Estimates for ideal, clean interfaces

estimated r2SCAN+rVV10 run on MnPt(110)/TiRe(110) finished: separation work = 4.54 J/m²